A fitted model's guesses for materials that may not exist (not first-principles results)

Compound	Symmetry	Functional	Resistivity ρ at 300 K [μΩ·cm]
Y14WO8	P4mm	ML-r2SCAN	90
TiMnRu2	P4/mmm	ML-r2SCAN	15.0
Lu5Cr5NiTe7S8	C2/m	ML-r2SCAN	118
Lu2Mg8Zr5IrAu5	I-42m	ML-r2SCAN	79